ML estimates for known or invented materials (not first-principles results)

Q: What does ML-HSE06 with spin–orbit coupling give for the Si–SiGe (Ge content 40.625%) heterointerface, coherently strained to (110)-oriented Si (remark: this method failed a lab check)?
A: The hole barrier from the first layer into the second is -0.44 eV.

Task: estimate the ML-HSE result for LaS2 (lanthanum disulfide) in Pbca.
Answer: electronic permittivity 6.93

Task: estimate the ML-HSE result for K2Pd3SnSe6 in R-3m.
Answer: predicted band gap 1.42 eV

Q: What does ML-HSE give for the (201) facet of Y2ZnO4 in C2/m (from the bulk band edges)?
A: The ionization potential is 6.69 eV.